# Values estimated by a neural network

We ran ML-r2SCAN on Bi2ZrO5 in P21/c and found that its hole effective mass mh* is 2.3 m_0.
We ran ML-r2SCAN+rVV10 on B3O3Br3 in P21/c and found that its hole effective mass mh* is 3 m_0.
When Na3CeSb2Te6 in C2/m is calculated with ML-r2SCAN+rVV10, the hole effective mass mh* is 8 m_0.
When K4Al3FeHg4F24 in Pmc21 is calculated with ML-r2SCAN, the hole effective mass mh* is 10 m_0.
When BiSnSe2Br in C2/m is calculated with ML-r2SCAN+rVV10, the hole effective mass mh* is 0.5 m_0.
When K2ZrWO6 in Fm-3m is calculated with ML-r2SCAN, the hole effective mass mh* is 2.4 m_0.
When Cs2IrAgH6 in P-3m1 is calculated with ML-r2SCAN, the hole effective mass mh* is 8 m_0.
We ran ML-r2SCAN+rVV10 on K8PdI6 in Fm-3m and found that its hole effective mass mh* is 6 m_0.
We ran ML-r2SCAN+rVV10 on CsB22H16Br4Cl2 in Cmcm and found that its hole effective mass mh* is 5 m_0.
When HgRh2Se4 in Fd-3m is calculated with ML-r2SCAN, the hole effective mass mh* is 1.8 m_0.
We ran ML-r2SCAN on Ba2VO2F5 in P-1 and found that its hole effective mass mh* is 13 m_0.
We ran ML-r2SCAN on BaCuGaP2 in C2/m and found that its hole effective mass mh* is 0.5 m_0.
When In4SnTe7 in Pmn21 is calculated with ML-r2SCAN+rVV10, the hole effective mass mh* is 1.2 m_0.
We ran ML-r2SCAN on ordered Cs0.5K0.5Se2 in C2/m and found that its hole effective mass mh* is 1.2 m_0.
We ran ML-r2SCAN on Ba2RhH5 in I4mm and found that its hole effective mass mh* is 1.5 m_0.
When CsDy2Ag3Te5 in Cmcm is calculated with ML-r2SCAN+rVV10, the hole effective mass mh* is 0.4 m_0.
We ran ML-r2SCAN+rVV10 on K3NbSe6 in Cmc21 and found that its hole effective mass mh* is 3.1 m_0.
We ran ML-r2SCAN+rVV10, averaged at 300 K on Y3AlN4 in Pm and found that its average effective mass of holes is 1.1 m_0.
When Ba3CdPu2O9 in P2 is calculated with ML-r2SCAN+U, the hole effective mass mh* is 11 m_0.
We ran ML-r2SCAN on Co2CuO4 in Imma and found that its hole effective mass mh* is 2.7 m_0.
When K4Ce2H4Br7Cl in C2/m is calculated with ML-r2SCAN+rVV10, the hole effective mass mh* is 29 m_0.
When BaLi3SrS4 in Ama2 is calculated with ML-r2SCAN, the hole effective mass mh* is 1.4 m_0.
We ran ML-r2SCAN on Ca9Ge2W3N14 in Pmm2 and found that its hole effective mass mh* is 2.3 m_0.
When Mg4Te3S in R3m is calculated with ML-r2SCAN+rVV10, the hole effective mass mh* is 0.9 m_0.
When AgHgBeAlS4 in Pc is calculated with ML-r2SCAN, averaged at 300 K, over all directions, the average effective mass of holes is 1.5 m_0.
We ran ML-r2SCAN+rVV10 on H23C27N5 in C2 and found that its hole effective mass mh* is 8 m_0.
We ran ML-HSE06 with spin-orbit coupling where it matters, averaged at 300 K, over all directions on Rb2MoSe2S in P-42m and found that its avg. mh* at the HSE06 level is 2.0 m_0.
When ordered Rb2Sn0.75Ge0.25F8 in C2/m is calculated with ML-r2SCAN, the hole effective mass mh* is 38 m_0.
When Li2CaGeSe4 in I-42m is calculated with ML-r2SCAN, the hole effective mass mh* is 0.7 m_0.
When BeAl2ZnHg3TeSe6 in P1 is calculated with ML-r2SCAN+rVV10, the hole effective mass mh* is 0.7 m_0.
We ran ML-r2SCAN+U on Sb6VO8(PO4)2 in C2 and found that its hole effective mass mh* is 21 m_0.
We ran ML-r2SCAN+U on NaTlMnBr4 in P21/m and found that its hole effective mass mh* is 2.1 m_0.